# Properties predicted by machine learning for known or invented materials (not simulated directly)

As2Ca (space group I41/amd)
functional: ML-r²SCAN+rVV10
ρλ along the worst axis: 205 ×10⁻¹⁶ Ω m²

Ba3Sr4Mg (space group I4132)
functional: ML-r2SCAN
interband part of Im ε(ω) at a photon energy of 1.25 eV: 18.5